Formula & Symmetry & Case & Functional & Remark & Result \\
\hline
cubic KBAlNbO$_{6}$ & F$\bar{4}$3m & - & ML-DD-r2SCANH with spin-orbit coupling & - & estimated VBM–CBM gap 5.38 eV \\
orthorhombic Zr$_{3}$O$_{3}$N$_{2}$ & Cmcm & (110) surface plane, from the bulk band edges & ML-r²SCAN & - & IP 5.72 eV \\
P2$_{1}$/c SrNb$_{2}$O$_{6}$(010)/F$\bar{4}$3m ZnTe(110) heterostructure & - & - & ML-r2SCAN+rVV10 with HSE06 band edges & - & valence band step from ZnTe to SrNb$_{2}$O$_{6}$ -3.14 eV \\
AcScWO6 & P-31c & Ac on Sc's site, in the growth that favours it most & ML-r2SCAN with HSE06 band edges & further charges may be stable & defect formation enthalpy with the Fermi energy at midgap 1.50 eV \\